# Neural-network predictions for possibly hypothetical materials

Formula & Space group & Theory & Bulk modulus B [GPa] \\
\hline
HfRhRuSi2 & C2/m & ML-r2SCAN & 213 \\
Co28Fe6MnNb6Y3 & R3m & ML-PBEsol & 206 \\
YMnZr2N4 & R3m & ML-r2SCAN & 190 \\
K2Pt2Ge & Immm & ML-r2SCAN & 55 \\
Sr2SmNbO6 & P21/c & ML-r2SCAN & 143 \\
CrPd9Sc2 & P4/mmm & ML-r2SCAN & 159 \\
AlO2H & P1 & ML-r2SCAN & 149 \\
Cd7LuP3Sr2 & I-4m2 & ML-r2SCAN & 57 \\